ML-r2SCAN gives MgScGa4AgPdRh8 (P4/mmm) a plasma frequency of 3.71 eV.
ML-r2SCAN predicts that orthorhombic Hf6MnPd2 (Amm2) has a plasma frequency of 2.28 eV.
ML-r2SCAN gives monoclinic AlAuRuTa (Pm) a plasma frequency of 3.71 eV.
ML-r2SCAN gives tetragonal IP2Ti5 (I4/mcm) a plasma frequency of 2.48 eV.
ML-r2SCAN gives hexagonal In6La2Pd18Ti (P-62m) a plasma frequency of 3.05 eV.
ML-r2SCAN predicts that tetragonal Ba2Ga4PdZn3 (P-4m2) has a plasma frequency of 4.53 eV.
ML-r2SCAN predicts that tetragonal Au3Cu12V (P4/mmm) has a plasma frequency of 4.03 eV.
ML-r2SCAN gives Sc13Ru7IrPt6Si (P1) a plasma frequency of 3.59 eV.
ML-r2SCAN predicts that cubic Cr5Se8Zn (F-43m) has a plasma frequency of 1.28 eV.
ML-r2SCAN predicts that rhombohedral Mg16RhY2 (R3m) has a plasma frequency of 3.18 eV.
ML-r2SCAN gives Mn2Rh9Zn (P4/mmm) a plasma energy in r2SCAN of 3.95 eV.
ML-r2SCAN gives monoclinic Au6Ir10Pt5Ti18 (P2/m) a plasma frequency of 2.58 eV.
ML-r2SCAN gives rhombohedral AgAu2CRa6 (R3) a plasma frequency of 1.62 eV.
ML-r2SCAN predicts that hexagonal Bi2Cu19Ga12Sc4 (P63mc) has a plasma frequency of 2.91 eV.
ML-r2SCAN predicts that rhombohedral AgBa2Hf6Pd (R-3m) has a plasma frequency of 2.18 eV.
ML-r2SCAN predicts that monoclinic MnRhSr2 (Pm) has a plasma frequency of 2.19 eV.